Estimated by a model fitted to DFT

anatase TiO2, interstitial F atoms [+1]; ML-HSE06; hopping barrier for long-range diffusion: 1.93 eV
SrTiO3, interstitial Ni atoms in charge state +3, tetragonal; surrogate r2SCAN; migration barrier: 1.98 eV
wurtzite AlN, calcium in place of one aluminum atom beside arsenic replacing a nitrogen atom; estimated HSE06; charge-neutral pair binding energy: 1.04 eV
polar orthorhombic HfO2, nearest-neighbor pair of an extra, interstitial H atom and interstitial Cu; ML-estimated HSE06 (remark: shallow levels aren't counted); transition level below conduction band (+2/0): 2.31 eV